A fitted model's guesses.

With ML-r²SCAN+rVV10, we obtain for Cs$_{2}$RbAg$_{3}$P$_{2}$ in R-3m a mean lattice thermal conductivity with one isotope of each element at 300 K by the Boltzmann equation in r2SCAN of 0.81 W/(m K). With ML-RPBE, we obtain for the (0001) surface plane of LuVTiPd$_{3}$ in P3m1 an adsorption energy of NH by RPBE of -0.88 eV. Calculations on TiRu/ZnO (10-10) with ML-r²SCAN with HSE06 band edges (remark: this method failed a lab check) yield an electron barrier of -0.18 eV. Calculations on ScCu$_{2}$Ga/SiGe (110) with ML-r²SCAN with HSE06 band edges (remark: this method failed a lab check) yield an electron barrier of 0.50 eV.